Ba₀.₅Sr₀.₅HfO₃/potassium tantalate heterojunction on a (001) Ba₀.₅Sr₀.₅HfO₃ substrate / an ML model of a dielectric-dependent hybrid with spin–orbit coupling (remark: this method failed a lab check) / electron barrier from the first layer into the second -2.02 eV
La₀.₅Bi₀.₅LuO₃/KTa₀.₅Nb₀.₅O₃ heterojunction on a (001) Ba₀.₅Pb₀.₅SnO₃ substrate / an ML model of a dielectric-dependent hybrid with spin–orbit coupling (remark: this method failed a lab check) / electron barrier from the first layer into the second -1.57 eV